| Formula | Method | Unrelaxed work of adhesion [J/m^2] |
|---|---|---|
| Bi (01-12) contact to Bi2Se3 monolayer | ML-r2SCAN+rVV10 | 0.35 |
| Pb (111) contact to TiS3 monolayer | ML-r2SCAN+rVV10 | 0.50 |
| 1T-TaSe2 contact to α-In2Se3 monolayer (tetrahedral In down) | ML-r2SCAN+rVV10 | 0.25 |
| monolayer PdS2 on Ca2N | ML-r2SCAN+rVV10 | 2.25 |